Surrogate-model predictions

We ran ML-HSE06 on a nearest-neighbor pair of an extra, interstitial O atom and a Lu atom occupying a Hf site in ferroelectric orthorhombic HfO2 and found that its Fermi-level-dependent binding energy at the conduction band's bottom is 0.07 eV.